formula & method & remark & hole barrier from the first layer into the second [eV] \\
\hline
Zn0.3125Cd0.6875S0.6875Te0.3125/InP0.875As0.125 heterojunction (substrate: AlAs(001)) & ML-HSE06+SOC & this method failed a lab check & -0.14 \\
Ga0.75In0.25As/In0.0625Al0.875Ga0.0625As0.8125Sb0.1875 heterojunction (substrate: GaAs(001)) & ML-HSE06+SOC & this method failed a lab check & 0.20 \\
Ge0.5Si0.5/Ge heterojunction (substrate: Si(110)) & ML-HSE06+SOC & this method failed a lab check & -0.56 \\
InAs/CdS0.6875Se0.3125 on GaAs(001) & ML-HSE06+SOC & this method failed a lab check & 1.32 \\
Ga0.375In0.625As/AlAs heterojunction (substrate: Al0.125Ga0.875As(001)) & ML-HSE06+SOC & this method failed a lab check & 0.79 \\
GaSb0.0625As0.9375/In0.5625Al0.4375As0.375P0.625 heterojunction (substrate: InP(110)) & ML-HSE06+SOC & this method failed a lab check & 0.60 \\
GaSb0.625As0.375/In0.375Al0.3125Ga0.3125As heterojunction (substrate: GaAs(001)) & ML-HSE06+SOC & this method failed a lab check & 0.83 \\
Mg0.6875Cd0.3125Se/In0.125Al0.125Ga0.75As0.9375Sb0.0625 heterojunction (substrate: GaAs(001)) & ML-HSE06+SOC & this method failed a lab check & -1.44 \\
In0.25Al0.4375Ga0.3125As/In0.6875Ga0.3125As0.5P0.5 heterojunction (substrate: GaAs0.5Sb0.5(001)) & ML-HSE06+SOC & this method failed a lab check & 0.03 \\
Ga0.6875In0.3125P/In0.375Al0.625As0.6875Sb0.3125 heterojunction (substrate: InP(001)) & ML-HSE06+SOC & this method failed a lab check & -0.28 \\
MgSe0.125S0.875/Ge0.8125Si0.1875 heterojunction (substrate: Ge(110)) & ML-HSE06+SOC & this method failed a lab check & -2.48 \\
In0.0625Al0.9375As0.625P0.375/Ga0.0625Al0.9375As heterojunction (substrate: GaAs(001)) & ML-HSE06+SOC & this method failed a lab check & -0.13 \\
Al0.125Ga0.875As0.8125P0.1875/Al0.875In0.125As heterojunction (substrate: GaAs(110)) & ML-HSE06+SOC & this method failed a lab check & 0.28 \\
Zn0.9375Mg0.0625Se/Al0.75Ga0.25As0.5Sb0.5 on InP(001) & ML-HSE06+SOC & this method failed a lab check & -0.98 \\
Ga0.4375In0.5625As/InP0.9375As0.0625 heterojunction (substrate: InAs(001)) & ML-HSE06+SOC & this method failed a lab check & 0.35 \\
Ge/InP0.9375As0.0625 heterojunction (substrate: Ge(110)) & ML-HSE06+SOC & this method failed a lab check & 0.71 \\
Ge0.71875Si0.28125/In0.1875Al0.0625Ga0.75As heterojunction (substrate: InAs(110)) & ML-HSE06+SOC & this method failed a lab check & 0.40 \\
GaSb0.125As0.875/CdTe0.3125S0.6875 heterojunction (substrate: InP(001)) & ML-HSE06+SOC & this method failed a lab check & 0.70 \\
Cd0.875Mg0.125S0.8125Se0.1875/ZnTe0.625Se0.375 heterojunction (substrate: InAs(001)) & ML-HSE06+SOC & this method failed a lab check & -1.04 \\
AlP0.5Sb0.5/InAs0.5P0.5 on MgS0.5Se0.5(110) & ML-HSE06+SOC & this method failed a lab check & -0.06 \\
GaSb/Mg0.125Zn0.875Te heterojunction (substrate: In0.1875Ga0.8125P(001)) & ML-HSE06+SOC & this method failed a lab check & 0.92 \\
Ga0.875Al0.125As/Zn0.8125Hg0.1875Te heterojunction (substrate: In0.25Al0.75As(001)) & ML-HSE06+SOC & this method failed a lab check & -0.39 \\
Ga0.625In0.375As/Al0.3125Ga0.6875As0.9375Sb0.0625 heterojunction (substrate: In0.0625Al0.9375P(001)) & ML-HSE06+SOC & this method failed a lab check & 0.20 \\
Si0.59375Ge0.40625/Si0.5Ge0.5 on Si(001) & ML-HSE06+SOC & this method failed a lab check & -0.09 \\
In0.5Al0.5As0.125P0.875/Al0.5In0.5P heterojunction (substrate: Ge(110)) & ML-HSE06+SOC & this method failed a lab check & 0.12 \\
CdTe0.625S0.375/Cd0.5Hg0.5Te heterojunction (substrate: CdS0.375Te0.625(001)) & ML-HSE06+SOC & this method failed a lab check & -0.56 \\
InP/Al0.4375Ga0.5625As0.0625Sb0.9375 heterojunction (substrate: GaAs0.75P0.25(001)) & ML-HSE06+SOC & this method failed a lab check & -1.21 \\
Ge/Mg0.8125Zn0.1875S heterojunction (substrate: GaAs(110)) & ML-HSE06+SOC & this method failed a lab check & 2.54 \\
Zn0.0625Cd0.9375Se/Al0.375Ga0.625As0.25Sb0.75 on GaAs(001) & ML-HSE06+SOC & this method failed a lab check & -1.37 \\
Ga0.4375In0.5625As/Al0.75In0.25As heterojunction (substrate: GaAs0.3125Sb0.6875(001)) & ML-HSE06+SOC & this method failed a lab check & 0.28 \\
In0.625Ga0.375P/AlAs0.5Sb0.5 on InP(110) & ML-HSE06+SOC & this method failed a lab check & -0.32 \\
MgSe0.6875S0.3125/ZnTe heterojunction (substrate: In0.125Al0.875Sb(001)) & ML-HSE06+SOC & this method failed a lab check & -1.66 \\